ML-r2SCAN+rVV10 predicts that the interchange of one Rb atom and one S atom in RbCrS₂ in R-3m (charge: 0) has a ΔE for site exchange of a nearby atom pair of 6.7 eV. ML-hybrid DFT (HSE06) predicts that Rb₆UMo₄O₁₈ in P2₁2₁2₁ has a high-frequency dielectric constant of 2.7. ML-r2SCAN+rVV10 gives InPoH in P2₁/c an electron effective mass m* of 0.13 m_0. ML-r2SCAN+rVV10 gives amorphous Sb28Bi21Se17Te34 (remark: a learned potential made the glass) a Young's modulus of 23 GPa. ML-r2SCAN+rVV10 predicts that P-3m1 TiS2(0001) on F-43m InSb(110) (remark: this method failed a lab check) has a work of separation (WoS) of 0.3 J/m^2. ML-DFT (PBEsol) predicts that the (10-14) surface of Ce6Ta4Al2CrMo3 in R-3m has a surface energy per unit area of 1.8 J/m^2. ML-DFT (PBEsol) predicts that Sr₃Zr₄Zn₃Cu₃Ir₃Au₂ in P-6m2 has an estimated energy band gap of 0.0 eV. ML-r2SCAN+rVV10 with HSE06 band edges predicts that a TiSi (210) contact on PbSe (100), lattice match 2 (remark: this method failed a lab check) has a Schottky barrier height for electrons of -0.3 eV.